Estimates, from a fitted model

# ML-estimated Debye temperature [K]; ML-estimated formation enthalpy [eV/atom]; ML-estimated H_V [GPa]; ML-estimated bulk modulus [GPa]; ML-estimated room-temperature thermal conductivity [W/(m K)]
YCu2Fe2Mo2O4, 379, -1.39, 6.9, 155, 2.69
In2Se4Co, 194, -0.56, 2.3, 36.7, 2.17
PdBiSeO, 208, -0.70, 1.9, 93, 1.32
YRu2, 263, -0.26, 5.3, 174, 13.8
Ag2AuCu, 224, -0.02, 2.1, 131, 236
CaS11, 204, -0.37, 1.1, 12.3, 1.49
BaAl3Pd, 312, -0.56, 4.9, 63, 22.1
YRhSi, 364, -1.08, 7.3, 127, 13.5
CeInZn2, 237, -0.45, 2.7, 67, 16.4
EuAl2Pd5, 273, -0.86, 4.9, 133, 22.7
Nb0.08Mo0.92B2 (P6/mmm), 774, -0.42, 19, 297, 59
BaAl4Mo2, 351, -0.26, 5.8, 88, 8.0
Si0.92Pb0.08, 454, 0.05, 7.3, 89, 14.2
YPd1.84Pt0.16Sn, 208, -0.94, 3.7, 113, 10.1
Li3ZnBi2, 211, -0.44, 1.7, 35.0, 2.49
Zr6Ru7Al16, 396, -0.70, 9, 151, 5.7
LaSr0.2Ba0.8NiO4, 358, -2.69, 7.0, 120, 3.07
Sr0.8Ba0.2Ge2, 263, -0.52, 3.3, 46.4, 2.47
Ho2AlIn2Pt3, 220, -1.00, 5.4, 125, 18.0
Nd0.78Ho0.22 (R-3m), 162, -0.06, 0.55, 35.4, 9.2
Dy3BS3O3, 333, -2.88, 6.3, 104, 2.37
Pt3Ga2, 256, -0.59, 4.9, 199, 17.0
Sr2MnZn2P2O2, 290, -1.63, 5.6, 71, 2.42
Mo3Sn7 (Im-3m), 277, -0.04, 3.6, 110, 5.1
monoclinic Ti5GeBi3 (P2_1/c), 261, -0.46, 4.5, 94, 2.77
SbAg2 (Fd-3m), 184, 0.01, 1.5, 75, 27.5
monoclinic Ni0.85Co0.1V1.9Se4 (C2/m), 272, -0.74, 3.8, 81, 2.21
ZnAg0.9In0.1, 245, -0.09, 2.8, 92, 61
CeCu2P2, 323, -0.84, 4.7, 96, 2.56
YTa2Cu2S2O4, 313, -2.14, 5.8, 109, 1.78
Li2PtC2, 338, -0.17, 4.5, 70, 9.5
TlLaTe2, 148, -1.25, 1.3, 28.8, 0.93